Machine-learning estimates for real and hypothetical materials

[ML-r²SCAN] a-Ti0.54Se0.41S0.05 (remark: a learned potential made the glass): static dielectric constant = 18.6
[ML-r²SCAN] NiAu2Zn2 in No. 12: estimated band gap = 0.00 eV
[ML-r²SCAN] Cd2Cu3O5 in No. 71, (1 0 1) face: surface energy = 0.97 J/m2
[ML-r2SCAN+rVV10] CsTlGeAt4 in No. 107: electron effective mass = 0.200 m_e